# Predictions of a model fitted to DFT for real and hypothetical materials

- orthorhombic As₄Ba₃In₂ (space group No. 58): ML-r2SCAN+rVV10 bulk modulus 39.8 GPa
- monoclinic Al₂S₅SrZn (space group No. 12), N_S defect: ML-r2SCAN+rVV10 with HSE06 band edges (remark: further charges may be stable) transition level above valence band (0/-1) 0.83 eV